Output of a DFT surrogate (not simulated directly):

ML-r²SCAN with HSE06 band edges run on barium titanium oxide (space group #160), F_O, growth conditions giving the lowest defect formation energy (remark: further charges may be stable) finished: formation energy with Fermi level in mid gap = -1.43 eV
ML-r²SCAN+rVV10 with HSE06 band edges run on Cu2ZnGeTe3S (space group #8), v_Zn, growth conditions giving the lowest defect formation energy (remark: further charges may be stable) finished: formation energy with Fermi level in mid gap = 0.63 eV